In place of calculations or measurements, all entries below give a machine-learned model's estimate of what the named method would yield. Some random noise has been added.

The relaxed separation work for CuPd(110)/spinel-type ZnGa2O4(001) with an amount of Cr equivalent to 3/4 ML between film and substrate (remark: not checked against measurements), according to ML-r2SCAN, is 2.2 J/m2.
For Ca(111) on N-ended Ta2N(11-21) (ε-Fe2N structure) with N impurities at 4.9e14 cm⁻² between them (remark: this method has passed no lab check, and failed one on pairs that react), we find the ML-r2SCAN+rVV10 work of separation to be about 1.1 J/m2.
ML-r2SCAN+rVV10 puts the interfacial work of separation for the Cr(110)/TiB(101) (FeB structure) junction incorporating Cr at 0.58 monolayer coverage (remark: this method has passed no lab check, and failed one on pairs that react) at 4.7 J/m².
Going by ML-r2SCAN, the separation energy per unit area (after relaxation, impurity kept on the side that minimizes the energy) for an interface holding B impurities at 1.0e15 cm⁻² between Cu(001) and rock salt-type ZrC(110) (remark: not checked against measurements) should be 2.00 J/m2.
The predicted relaxed adhesion energy (work per area to split the interface, minimized over which surface keeps the impurity) for B-ended MoB2(0001) (rhombohedral MoB2 structure) coated with Na(110), with an amount of Mg equivalent to 1.00 ML at the boundary (remark: this method has passed no lab check, and failed one on pairs that react), using ML-r2SCAN+rVV10, is 1.09 J/m2.
The ML-r2SCAN result for the relaxed adhesion energy (work per area to split the interface, minimized over which surface keeps the impurity) of the TiN(001)/HfC(001) (rock salt structure) interface with 7.0e14 atoms/cm² of Cl (remark: not checked against measurements) is 0.7 J/m².
What does ML-r2SCAN+rVV10 give for the film-substrate work of separation (including relaxation, with the impurity remaining on the surface where it is more stable) of the Os(0001)/MnP-type NiGe(111) interface after the addition of 4.1e14 S atoms per square centimetre (remark: this method has passed no lab check, and failed one on pairs that react)? 1.08 J/m².
The ML-r2SCAN+rVV10 result for the relaxed work of adhesion of tugarinovite-type MoO2(010) covered first with F at a coverage of 1/2 ML and then with Nb(110) (remark: this method has passed no lab check, and failed one on pairs that react) is 2.0 J/m².
For the relaxed work of separation (impurity left on the energetically preferred surface) for Au(111) bonded to O-ended delafossite-type PdCoO2(0001) with 0.71 ML of C in between (remark: this method has passed no lab check, and failed one on pairs that react), the ML-r2SCAN+rVV10 value is about 1.4 J/m².
The relaxed work of separation (impurity left on the energetically preferred surface) that ML-r2SCAN assigns to a layer of RuAl(110) on a substrate of YB2(10-11) (aluminium diboride structure) with S at 9.5 atoms per nm² sandwiched between them (remark: not checked against measurements) is 1.7 J/m2.
